{"formula": "strontium chloride hydroxide", "sg": "Pnma, No. 62", "case": "chlorine vacancy defect (VCl), at the chemical potential limit most favorable to the defect", "xc": "ML-r²SCAN with HSE06 band edges", "remark": "further charges may be stable", "formation energy with Fermi level at valence band top (charge -1) [eV]": 7.99}
{"formula": "barium triselenide", "sg": "P-421m, No. 113", "case": "bromine on the selenium site (BrSe), at the chemical potential limit most favorable to the defect", "xc": "ML-r²SCAN+rVV10 with HSE06 band edges", "remark": "further charges may be stable", "formation energy with Fermi level at valence band top (charge -1) [eV]": 2.20}
{"formula": "Ag2HgSiS4", "sg": "I-4, No. 82", "case": "strontium on the silver site (SrAg), at the chemical potential limit most favorable to the defect", "xc": "ML-r²SCAN with HSE06 band edges", "remark": "further charges may be stable", "formation energy with Fermi level at valence band top (charge -1) [eV]": 3.84}
{"formula": "SrAcW2O8", "sg": "P2/c, No. 13", "case": "interstitial hydrogen atom (H_i), at the chemical potential limit most favorable to the defect", "xc": "ML-r²SCAN with HSE06 band edges", "remark": "further charges may be stable", "formation energy with Fermi level at valence band top (charge -1) [eV]": 3.18}
{"formula": "lanthanum oxide fluoride", "sg": "P4/nmm, No. 129", "case": "zinc on the fluorine site (ZnF), at the chemical potential limit most favorable to the defect", "xc": "ML-r²SCAN with HSE06 band edges", "remark": "further charges may be stable", "formation energy with Fermi level at valence band top (charge -1) [eV]": 6.11}
{"formula": "K6Si2O7", "sg": "P21/c", "case": "N on O's site, in the growth that favours it most", "xc": "ML-r²SCAN with HSE06 band edges", "remark": "further charges may be stable", "formation energy with Fermi level at valence band top (charge -1) [eV]": 4.26}
{"formula": "CaP2O6", "sg": "Cc", "case": "N on O's site, in the growth that favours it most", "xc": "ML-r²SCAN with HSE06 band edges", "remark": "further charges may be stable", "formation energy with Fermi level at valence band top (charge -1) [eV]": 4.93}
{"formula": "Cu3Ga3Te4Se2", "sg": "C2, No. 5", "case": "sulfur on the tellurium site (STe), at the chemical potential limit most favorable to the defect", "xc": "ML-r²SCAN+rVV10 with HSE06 band edges", "remark": "further charges may be stable", "formation energy with Fermi level at valence band top (charge -1) [eV]": 2.04}
{"formula": "BMg2NpN4", "sg": "Pmn21, No. 31", "case": "phosphorus on the nitrogen site (PN), at the chemical potential limit most favorable to the defect", "xc": "ML-r²SCAN with HSE06 band edges", "remark": "further charges may be stable", "formation energy with Fermi level at valence band top (charge -1) [eV]": 5.00}
{"formula": "BaCu6As2S8", "sg": "Pbcm, No. 57", "case": "arsenic vacancy defect (VAs), at the chemical potential limit most favorable to the defect", "xc": "ML-r²SCAN with HSE06 band edges", "remark": "further charges may be stable", "formation energy with Fermi level at valence band top (charge -1) [eV]": 2.12}
{"formula": "Y4Zr3O12", "sg": "P-1, No. 2", "case": "native oxygen interstitial (O_i), at the chemical potential limit most favorable to the defect", "xc": "ML-r²SCAN with HSE06 band edges", "remark": "further charges may be stable", "formation energy with Fermi level at valence band top (charge -1) [eV]": 4.18}
{"formula": "La4Al2O9", "sg": "P21/c, No. 14", "case": "zirconium on the lanthanum site (ZrLa), at the chemical potential limit most favorable to the defect", "xc": "ML-r²SCAN with HSE06 band edges", "remark": "further charges may be stable", "formation energy with Fermi level at valence band top (charge -1) [eV]": 7.39}
{"formula": "hafnium trisulphide", "sg": "P21/m, No. 11", "case": "interstitial hydrogen atom (H_i), at the chemical potential limit most favorable to the defect", "xc": "ML-r²SCAN+rVV10 with HSE06 band edges", "remark": "further charges may be stable", "formation energy with Fermi level at valence band top (charge -1) [eV]": 2.97}
{"formula": "Al2SiTe", "sg": "I-42d, No. 122", "case": "native silicon interstitial (Si_i), at the chemical potential limit most favorable to the defect", "xc": "ML-r²SCAN with HSE06 band edges", "remark": "further charges may be stable", "formation energy with Fermi level at valence band top (charge -1) [eV]": 4.55}
{"formula": "LuCuZnTe3", "sg": "P1", "case": "Lu vacancy, in the growth that favours it most", "xc": "ML-r²SCAN+rVV10 with HSE06 band edges", "remark": "further charges may be stable", "formation energy with Fermi level at valence band top (charge -1) [eV]": 1.69}
{"formula": "ZnBeSe2", "sg": "I-42d, No. 122", "case": "interstitial hydrogen atom (H_i), at the chemical potential limit most favorable to the defect", "xc": "ML-r²SCAN with HSE06 band edges", "remark": "further charges may be stable", "formation energy with Fermi level at valence band top (charge -1) [eV]": 4.05}
{"formula": "Ca10(AsO4)6S", "sg": "P-3, No. 147", "case": "sulfur vacancy defect (VS), at the chemical potential limit most favorable to the defect", "xc": "ML-r²SCAN with HSE06 band edges", "remark": "further charges may be stable", "formation energy with Fermi level at valence band top (charge -1) [eV]": 5.17}
{"formula": "Cu2Ga2Te3S", "sg": "C2, No. 5", "case": "bromine on the tellurium site (BrTe), at the chemical potential limit most favorable to the defect", "xc": "ML-r²SCAN+rVV10 with HSE06 band edges", "remark": "further charges may be stable", "formation energy with Fermi level at valence band top (charge -1) [eV]": 2.75}
{"formula": "Na3SbO3", "sg": "I-43m, No. 217", "case": "nitrogen on the antimony site (NSb), at the chemical potential limit most favorable to the defect", "xc": "ML-r²SCAN with HSE06 band edges", "remark": "further charges may be stable", "formation energy with Fermi level at valence band top (charge -1) [eV]": 6.80}
{"formula": "MgBeHg4O6", "sg": "Cmce, No. 64", "case": "iodine on the oxygen site (IO), at the chemical potential limit most favorable to the defect", "xc": "ML-r²SCAN+rVV10 with HSE06 band edges", "remark": "further charges may be stable", "formation energy with Fermi level at valence band top (charge -1) [eV]": 5.50}
{"formula": "sodium tetrathioarsenate", "sg": "Pmn21, No. 31", "case": "nitrogen on the sulfur site (NS), at the chemical potential limit most favorable to the defect", "xc": "ML-r²SCAN with HSE06 band edges", "remark": "further charges may be stable", "formation energy with Fermi level at valence band top (charge -1) [eV]": 5.07}
{"formula": "BaMg2P2", "sg": "P-3m1, No. 164", "case": "nickel on the magnesium site (NiMg), at the chemical potential limit most favorable to the defect", "xc": "ML-r²SCAN+rVV10 with HSE06 band edges", "remark": "further charges may be stable", "formation energy with Fermi level at valence band top (charge -1) [eV]": 2.62}
{"formula": "Ca2Ge3O8", "sg": "C2/m, No. 12", "case": "antimony on the germanium site (SbGe), at the chemical potential limit most favorable to the defect", "xc": "ML-r²SCAN with HSE06 band edges", "remark": "further charges may be stable", "formation energy with Fermi level at valence band top (charge -1) [eV]": 5.75}
{"formula": "scandium orthoaluminate", "sg": "Pnma, No. 62", "case": "interstitial hydrogen atom (H_i), at the chemical potential limit most favorable to the defect", "xc": "ML-r²SCAN with HSE06 band edges", "remark": "further charges may be stable", "formation energy with Fermi level at valence band top (charge -1) [eV]": 8.10}